README: all listed values are machine-learned estimates of what the stated method would give and should not be cited as calculations or measurements. Some random noise has been added.

For an Au interstitial adjacent to a vanadium interstitial in cassiterite (stannic oxide), the binding energy E_b for neutral defects (energy released on pairing) at the ML-estimated DFT-HSE06 level of theory is 1.7 eV.
Estimated pairing energy (neutral defects, > 0 is attractive) for the silicon-cobalt pair (Si_{O}–Co_{i}) in rutile tin(IV) oxide (No. 136) (ML-estimated DFT-HSE06): 1.7 eV.
Question: For P on Ga's site next to interstitial Ti in wurtzite GaN (P63mc), what is the E$_{bind}$ (positive = bound) for neutral pair from neutral constituents in ML-estimated DFT-HSE06? Answer: about 0.87 eV.
For the Zr_Mo substitutional defect and an adsorbed H atom side by side in molybdenum diselenide monolayer, ML-estimated DFT-HSE06 gives the neutral complex binding energy as 1.8 eV.
Method: ML-estimated DFT-HSE06; property: complex binding energy (neutral pair from neutral constituents, energy cost of separating the pair); structure: an Au dopant on a W site paired with a W vacancy in tungstenite (tungsten disulfide) (P63/mmc, #194); value: 0.4 eV.
Applied to a vanadium interstitial adjacent to substitutional Cl on the As site in cubic boron arsenide, ML-estimated DFT-HSE06 gives the binding energy E_b (neutral pair from neutral constituents, positive = bound) as 1.1 eV.
For the niobium–tellurium complex (NbSc–TeO) in C-type scandium(III) oxide, the binding energy (positive if they attract) (between neutral defects) expected from ML-estimated DFT-HSE06 is -0.3 eV.
The ML-estimated DFT-HSE06 number for the pairing energy (> 0 is attractive) for neutral defects of an Ag–Hf defect pair (Ag<sub>i</sub>–Hf<sub>i</sub>) in tetragonal SnO is about 0.3 eV.
If you need the binding energy (positive if they attract) (between neutral defects) for a N-for-S substitution neighboring a B-for-Zn substitution in zinc-blende ZnS (F-43m), ML-estimated DFT-HSE06 gives about 3.77 eV.
The ML-estimated DFT-HSE06 functional places the association energy for neutral pair from neutral constituents (isolated defects minus complex) for Ba on Sn's site next to H on O's site in rutile SnO2 (P42/mnm) at 2.1 eV.
